Surrogate-model predictions for materials that may not exist (not calculations)

triclinic CuLi₂NNi (P1) was studied in ML-r2SCAN, where its d ln μ/d ln V of the magnetic moment μ equals 2.19.

Within ML-r2SCAN+U, triclinic Bi₈Ca₃O₂₂Rh₃V (P1) is found to have a d ln μ/d ln V of the magnetic moment μ of 0.34.